Machine-learning estimates, not calculations

surrogate HSE06 gives a complex of Pt substituting for Si and an extra, interstitial N atom in diamond cubic Si (Fd-3m) (remark: shallow levels aren't counted) a charge transition level (+1/0) below the conduction band minimum of 0.8 eV.